ML-DFT-HSE06 gives the (100) tetragonal Sr$_2$MgWO$_6$ surface (from the bulk band edges) an ionisation energy of 7.3 eV.

ML-DFT-r2SCAN predicts that VNi$_7$ (Fm$\bar{3}$m, No. 225) has a bulk modulus of 223 GPa.

ML-r2SCAN+rVV10 with HSE06 band edges gives Cs incorporated on the Ba sublattice in Ba$_2$CaBi$_2$ (Cmc2$_1$, No. 36) (remark: further charges may be stable) an ε(0/1-) − E$_v$ of 0.1 eV.

ML-DFT-r2SCAN gives amorphous NiTaP (atomic ratio Ni:Ta:P = 45:26:29) (remark: a learned potential made the glass) an energy of formation of -0.5 eV per atom.

ML-r2SCAN+U predicts that VCu25Si2O30 (P3) has a m$_h$* of 9 m₀.

ML-DFT-r2SCAN predicts that AlSiO3 (P-31m) has a static k value of 7.

ML-DFT-r2SCAN predicts that amorphous Al66La18Y10Si6 oxide (remark: a learned potential made the glass) has a ΔE$_f$ of -3.3 eV per atom.

ML-DFT-r2SCAN predicts that LaY$_3$Po$_4$S$_2$ (Pmn2$_1$, No. 31) (remark: without LO-TO splitting) has a maximum zone-center phonon frequency (no LO-TO splitting) of 282 cm⁻¹.

ML-DFT-r2SCAN predicts that IrAs$_2$ (P2/c, No. 13) (temperature: 300) has a mean κ$_{lat}$ at 300 K with no phonon–isotope scattering (r2SCAN phonon BTE) of 31 W/m·K.

ML-r2SCAN with HSE06 band edges gives ScNi$_2$/ZnSe(001) (remark: this method failed a lab check) a Schottky barrier to the conduction band of 0.8 eV.

ML-r2SCAN+rVV10 gives the (001) surface of Pd2AuAs (Cmcm) a work function Φ of 4.9 eV.

ML-DFT-r2SCAN predicts that Cu$_2$NiTaO$_6$ (P1, No. 1) has an E$_f$ of -1.6 eV per atom.